Estimates for ideal, clean interfaces

ML-r2SCAN+rVV10 predicts that Co2MnSi (110) deposited on KMgH3 (110) (remark: this method failed a lab check: work of separation) has an ideal work of separation (W_sep) of 1.62 J/m2. ML-r2SCAN+rVV10 gives HoTe (100) deposited on K2Se (110) (remark: this method failed a lab check: work of separation) an ideal work of separation (W_sep) of 0.42 J/m2. ML-r2SCAN+rVV10 gives Ti6O (0001) deposited on TaP (101) an ideal work of separation (W_sep) of 4.71 J/m2. ML-r2SCAN+rVV10 gives Co3O4 (110) deposited on YScO3 (001) an ideal work of separation (W_sep) of 2.64 J/m2. ML-r2SCAN+rVV10 predicts that MoSi2 (101) deposited on InP (100) (remark: this method failed a lab check: work of separation) has an ideal work of separation (W_sep) of 2.25 J/m2. ML-r2SCAN+rVV10 predicts that LaRh2 (111) deposited on ErMg (111) has an ideal work of separation (W_sep) of 3.14 J/m2. ML-r2SCAN+rVV10 gives YB2 (10-11) deposited on PbI2 (0001) (remark: this method failed a lab check: work of separation) an ideal work of separation (W_sep) of 0.58 J/m2. ML-r2SCAN+rVV10 predicts that I41/a CaMoO4(101) on I4122 CdAs2(110) has an ideal work of separation (W_sep) of 0.73 J/m2. ML-r2SCAN+rVV10 predicts that SiO2 (001) (I-42d) deposited on Ca2ZnN2 (001) has an ideal work of separation (W_sep) of 2.74 J/m2. ML-r2SCAN+rVV10 gives MnIr (112) deposited on ZnTiO3 (10-14) (remark: this method failed a lab check: work of separation) an ideal work of separation (W_sep) of 1.85 J/m2. ML-r2SCAN+rVV10 predicts that NiAl (110) deposited on AlInAs2 (100) [zincblende (110)] (remark: this method failed a lab check: work of separation) has an ideal work of separation (W_sep) of 1.69 J/m2. ML-r2SCAN+rVV10 predicts that RbCaF3 (110) deposited on Bi2Al4O9 (010) has an ideal work of separation (W_sep) of 0.29 J/m2. ML-r2SCAN+rVV10 gives Pt2Si (101) deposited on NdMg2 (110) an ideal work of separation (W_sep) of 3.01 J/m2. ML-r2SCAN+rVV10 gives In (001) deposited on KBr (100) (remark: this method failed a lab check: work of separation) an ideal work of separation (W_sep) of 0.25 J/m2. ML-r2SCAN+rVV10 predicts that Cu3TaSe4 (110) deposited on NaCl (100) has an ideal work of separation (W_sep) of 0.36 J/m2. ML-r2SCAN+rVV10 predicts that Rb2Se (110) deposited on tetragonal PbTiO3 (210) has an ideal work of separation (W_sep) of 1.07 J/m2.